Properties predicted by machine learning for possibly hypothetical materials (not first-principles results).

Lu2RhIn2 intermetallic (C2/m)
functional: ML-r²SCAN
D(EF): 0.487 per eV per atom

CaAg3 intermetallic (R-3m)
functional: ML-r²SCAN
cohesive energy: 2.92 eV atom⁻¹

Sc5Ti4Ga5Ir5 intermetallic (C2/m)
functional: ML-r²SCAN
imaginary dielectric function ε2(633 nm): 21.0

Nb2RuZn intermetallic (P4/mmm)
functional: ML-r²SCAN
imaginary dielectric function ε2(633 nm): 31.7

Ga3CoAl10 intermetallic (P63/mmc)
functional: ML-r²SCAN
energy change from FM to the most stable non-FM ordering: 2 meV per magnetic atom

Sn2Fe3Ge2Sb (P-3m1)
functional: ML-r²SCAN
Js: 0.005 T

La2CuMg3Al4 intermetallic (P-4m2)
functional: ML-r²SCAN
width of the hyperbolic frequency range: 0.000 eV

Bi4Ta2O11 (bismuth tantalum oxide) (P-1)
functional: ML-HSE
optical refractive index: 2.29